A fitted model's guesses for known or invented materials (not calculations)

With ML-r²SCAN, we obtain for La0.69Al0.19Si0.12O1.56 glass (remark: a learned potential made the glass) a formation energy per atom of -3.5 eV per atom.